Machine-learning estimates, not calculations

ferroelectric orthorhombic ZrO2(100)/post-perovskite CaPtO3(110) stack by surrogate r²SCAN+rVV10 -> separation work 2.2 J m⁻²
P4/mmm PdHg(110) on Pm-3m FeNi3(111) by surrogate r²SCAN+rVV10 -> separation work 3 J m⁻²
WC-type MoP(10-10)/cubic LaNi2(100) stack by surrogate r²SCAN+rVV10 -> separation work 3.36 J m⁻²
cubic TiN(100)/B2 VTc(111) stack by surrogate r²SCAN+rVV10 -> separation work 3 J m⁻²
tetragonal AlInAs2(001) [zincblende (100)]/rock-salt LiF(100) stack by surrogate r²SCAN+rVV10 -> separation work 0.36 J m⁻²
Ni(111) on K-ended KMgF3(001) (cubic perovskite structure) by surrogate r²SCAN+rVV10 (remark: this method failed a lab check: a work of adhesion's change between two substrates) -> ideal work of separation (W_sep) 0.33 J m⁻²
tetragonal TiAl3(001)/perovskite Ti3AlN(100) stack by surrogate r²SCAN+rVV10 -> separation work 3.18 J m⁻²
rhombohedral CuInO2(01-12)/trigonal CaMg2As2(10-11) stack by surrogate r²SCAN+rVV10 -> separation work 0.93 J m⁻²
I4/mcm Mo2B(101) on R-3 YI3(0001) by surrogate r²SCAN+rVV10 (remark: this method failed a lab check: work of separation) -> separation work 0.62 J m⁻²
orthorhombic LaRh(111)/fcc Rh(100) stack by surrogate r²SCAN+rVV10 -> separation work 3.67 J m⁻²
Al3Sc(111) on Ta-ended TaN(10−11) (tungsten carbide structure) by surrogate r²SCAN+rVV10 (remark: this method has passed no lab check, and failed one on pairs that react) -> ideal work of separation (W_sep) 3.31 J m⁻²
monoclinic Sr2B2O5(001)/rhombohedral InF3(10-14) stack by surrogate r²SCAN+rVV10 -> separation work 2.05 J m⁻²
orthorhombic Pd2B(101)/α-Ta(110) stack by surrogate r²SCAN+rVV10 -> separation work 4.57 J m⁻²
Pb(111) coating on baddeleyite-type HfO2(−111) by surrogate r²SCAN+rVV10 (remark: this method failed a lab check: a work of adhesion's change between two substrates) -> ideal work of separation (W_sep) 0.51 J m⁻²
hexagonal Ho(0001)/orthorhombic RuSb2(110) stack by surrogate r²SCAN+rVV10 (remark: this method failed a lab check: work of separation) -> separation work 2.8 J m⁻²
P63mc AlN(10-10) on Fm-3m RbBr(100) by surrogate r²SCAN+rVV10 -> separation work 0.75 J m⁻²
hexagonal HfB2(11-20)/413 MAX phase AlTi4N3(0001) stack by surrogate r²SCAN+rVV10 -> separation work 4.83 J m⁻²
P6/mmm LaGa2(10-12) on I4/mcm KInTe2(110) by surrogate r²SCAN+rVV10 (remark: this method failed a lab check: work of separation) -> separation work 1.23 J m⁻²
Os(0001) coating on CaCO3(10−14) by surrogate r²SCAN+rVV10 (remark: this method failed a lab check: a work of adhesion's change between two substrates) -> ideal work of separation (W_sep) 0.9 J m⁻²
β′-NbRu(101)/tetragonal PtS(101) stack by surrogate r²SCAN+rVV10 (remark: this method failed a lab check: work of separation) -> separation work 3.13 J m⁻²
orthorhombic NiGe(101)/trigonal Ti2O(0001) stack by surrogate r²SCAN+rVV10 -> separation work 4.36 J m⁻²
CsCl-type PrHg(111)/cubic SiGe(110) stack by surrogate r²SCAN+rVV10 (remark: this method failed a lab check: work of separation) -> separation work 2.26 J m⁻²
hexagonal Mo2GaC(10-10)/MoSi2-type OsAl2(001) stack by surrogate r²SCAN+rVV10 (remark: this method failed a lab check: work of separation) -> separation work 2.93 J m⁻²
orthorhombic Cu3Sn(021)/tetragonal CoPt(001) stack by surrogate r²SCAN+rVV10 -> separation work 3.49 J m⁻²
pyrochlore Lu2Sn2O7(110)/cubic CdSe(110) stack by surrogate r²SCAN+rVV10 -> separation work 0.65 J m⁻²
cubic Laves phase ZrW2(110)/cubic LaNi2(100) stack by surrogate r²SCAN+rVV10 -> separation work 3.99 J m⁻²
trigonal Sb2Te(0001)/cubic SnTe(111) stack by surrogate r²SCAN+rVV10 (remark: this method failed a lab check: work of separation) -> separation work 0.5 J m⁻²
Fd-3m MgCu2(110) on P63/mmc Ru(0001) by surrogate r²SCAN+rVV10 -> separation work 3.74 J m⁻²
orthorhombic YFeO3(100)/cubic Y2O3(110) stack by surrogate r²SCAN+rVV10 -> separation work 1.81 J m⁻²
Pa-3 MgTe2(100) on I4/mmm Ba4Sb2O(101) by surrogate r²SCAN+rVV10 -> separation work 0.76 J m⁻²
cubic ZrC(100)/trigonal BaMg2Sb2(0001) stack by surrogate r²SCAN+rVV10 (remark: this method failed a lab check: work of separation) -> separation work 1.21 J m⁻²
P42/mnm TaO2(110) on P63/mmc Nd(0001) by surrogate r²SCAN+rVV10 -> separation work 2.41 J m⁻²